compound	symmetry	method	result
AuRh2Co	P4/mmm	ML-r²SCAN	interband contribution to ε2 at 1.5 eV 39
Cu2Ti	Cmcm	ML-r²SCAN	elastic stiffness C11 229 GPa